Learned estimates of DFT results for known or invented materials

Calculations on amorphous In80W11La9 oxide with ML-r2SCAN+rVV10 (remark: a learned potential made the glass) yield a formation energy per atom of -2.03 eV per atom.
With ML-r2SCAN+rVV10, we obtain for non-crystalline silicon yttrium aluminum oxynitride (Si0.53Y0.27Al0.2O1.328N0.291) (remark: a learned potential made the glass) a formation energy per atom of -2.90 eV per atom.
Calculations on non-crystalline Co–Fe–B (47 at.% Co, 11 at.% Fe and 42 at.% B) with ML-DFT-r2SCAN (remark: a learned potential made the glass) yield a formation energy per atom of -0.04 eV per atom.
Calculations on amorphous Hf63La37 oxynitride with 41% N with ML-r2SCAN+rVV10 (remark: a learned potential made the glass) yield a formation energy per atom of -2.88 eV per atom.
With ML-r2SCAN+rVV10, we obtain for non-crystalline silicon tantalum boron oxynitride (Si0.48Ta0.29B0.23O1.426N0.402) (remark: a learned potential made the glass) a formation energy per atom of -2.42 eV per atom.
Calculations on a-Mo–Y–Zr–Al (43 at.% Mo, 29 at.% Y, 19 at.% Zr and 9 at.% Al) with ML-DFT-r2SCAN (remark: a learned potential made the glass) yield a formation energy per atom of 0.17 eV per atom.
Calculations on amorphous Hf81Y13La6 oxide with ML-r2SCAN+rVV10 (remark: a learned potential made the glass) yield a formation energy per atom of -3.77 eV per atom.
With ML-r2SCAN+rVV10, we obtain for amorphous Zr57Ba43 oxide (remark: a learned potential made the glass) a formation energy per atom of -3.49 eV per atom.
With ML-r2SCAN+rVV10, we obtain for non-crystalline Al0.45Si0.45Sr0.1Ox (remark: a learned potential made the glass) a formation energy per atom of -3.12 eV per atom.
With ML-r2SCAN+rVV10, we obtain for non-crystalline Al0.5P0.5Ox (remark: a learned potential made the glass) a formation energy per atom of -2.80 eV per atom.
With ML-r2SCAN+rVV10, we obtain for non-crystalline silicon boron tantalum oxynitride (Si0.4B0.34Ta0.26O1.817N0.096) (remark: a learned potential made the glass) a formation energy per atom of -2.72 eV per atom.
With ML-r2SCAN+rVV10, we obtain for non-crystalline Si0.36Te0.34La0.16Bi0.14Ox (remark: a learned potential made the glass) a formation energy per atom of -2.24 eV per atom.